Estimates for ideal, clean interfaces

Hf₃AlN(021) on top of CeO₂(111) by ML-estimated r2SCAN+rVV10 (remark: this method failed a lab check: work of separation) -> interface separation energy 3.1 J/m2
HfN(100) on top of δ-NbN(100) by ML-estimated r2SCAN+rVV10 -> interface separation energy 3.7 J/m2
TaP(001) on top of YB₂(101̄0) by ML-estimated r2SCAN+rVV10 -> interface separation energy 6.6 J/m2
IrGe(001) on top of Pd₂Si(112̄1) by ML-estimated r2SCAN+rVV10 -> interface separation energy 2.8 J/m2